gallium lead oxide (Ga2PbO5) [P21/c, No. 14] was studied in ML-r²SCAN+rVV10, where its formation energy equals -1.67 eV/atom.

Within ML-r2SCAN, tin niobium selenide (SnNb6Se8) [P-3, No. 147] is found to have a formation energy of -0.90 eV/atom.